Properties predicted by machine learning

compound  space group  system  theory  remark  result
TmPt3Si2  C2/m, No. 12  -  ML-r2SCAN meta-GGA  -  compression modulus 182 GPa
R-3m Y2C(0001) on Pm-3m NdCd(111)  -  -  ML-r²SCAN+rVV10  this method failed a lab check  interfacial work of separation 1.86 J/m²
two-layer MgGa2Se4  -  -  ML-r²SCAN+rVV10  this method failed a lab check  work of adhesion 0.246 J/m²
In in Au at 700 K  -  -  ML-r2SCAN meta-GGA  -  Gibbs free energy of grain boundary segregation -0.24 eV
Ho(10-10)/Bi2Se3(0001) interface  -  -  ML-r²SCAN+rVV10 with HSE06 band edges  this method failed a lab check; 4f levels left out  n-type barrier height -0.50 eV
PdNiGeO5  C2/c, No. 15  -  ML-r²SCAN+U  -  valence-band hole effective mass 2.95 m_e
BiPtI  P4/nmm, No. 129  -  ML-r²SCAN+rVV10  -  plasma frequency ω_p 2.69 eV
ordered Nb1.5Ta0.5Te3  P6322, No. 182  -  ML-r²SCAN+rVV10  -  estimated band gap 0.00 eV
Zr3Mo8SiO32  C2, No. 5  Zr vacancy migration, ion charge: 2, path: the easiest  ML-r²SCAN on a learned potential's paths  -  E_mig 2.61 eV
La7Sc14Ti14Cu14Ge3C21  P-3m1, No. 164  -  ML-r2SCAN meta-GGA  -  compression modulus 121 GPa
a-As32Ge14Se19Te35  -  -  ML-r²SCAN+rVV10  a learned potential made the glass  elastic modulus 19.4 GPa
W3Pt2N  P4132, No. 213  -  ML-r2SCAN meta-GGA  -  modulus of rigidity 166 GPa
film of MgF2(110) on ScTaO4(010)  -  -  ML-r²SCAN+rVV10 with HSE06 band edges  -  barrier height for holes going from MgF2 to ScTaO4 -2.43 eV
a-P25Sb10Se43Si22  -  -  ML-r²SCAN+rVV10  a learned potential made the glass  elastic modulus 19.0 GPa
In0.25Ga0.75As0.4375P0.5625/In0.8125Ga0.1875As0.75P0.25 heterostructure, coherently strained to (001)-oriented GaSb  -  -  ML-HSE06+SOC  this method failed a lab check  barrier height for holes going from In0.25Ga0.75As0.4375P0.5625 to In0.8125Ga0.1875As0.75P0.25 0.15 eV
Nb4N5 on c-BN(001)  -  -  ML-r2SCAN meta-GGA  -  specific interfacial energy 3.53 J/m²